Machine-learning estimates, not calculations

hexagonal Nb3Se4(10-10)/delafossite PtCoO2(01-12) stack; ML-predicted r2SCAN+rVV10; separation work: 1.5 J/m2
tetragonal TaO2(100)/monoclinic TaSb2(001) stack; ML-predicted r2SCAN+rVV10; separation work: 2.1 J/m2
Re(0001)/B-ended VB2(0001) (aluminium diboride structure); ML-predicted r2SCAN+rVV10 (remark: this method has passed no lab check, and failed one on pairs that react); ideal work of separation (W_sep): 4.9 J/m2
Au(111)/TiAl-ended Ti3AlC(001) (antiperovskite structure); ML-predicted r2SCAN+rVV10 (remark: this method has passed no lab check, and failed one on pairs that react); ideal work of separation (W_sep): 3 J/m2